Machine-learning estimates, not calculations

Formula	Functional	Remark	Result
Os(0001) on YPO4(100) (zircon structure)	ML-estimated r²SCAN+rVV10	this method failed a lab check: a work of adhesion's change between two substrates	interfacial cleavage energy 0.85 J m⁻²
V2GaC(10-10) [P6_3/mmc]/BaO2(110) [I4/mmm] interface	ML-estimated r²SCAN+rVV10	this method failed a lab check: work of separation	work of separation (WoS) 0.45 J m⁻²
C(110) [Fd-3m]/RbBr(110) [Fm-3m] interface	ML-estimated r²SCAN+rVV10	-	work of separation (WoS) 0.42 J m⁻²
Rb2TeCl6(110) [Fm-3m]/Sr3SiO(100) [Pnma] interface	ML-estimated r²SCAN+rVV10	-	work of separation (WoS) 1.41 J m⁻²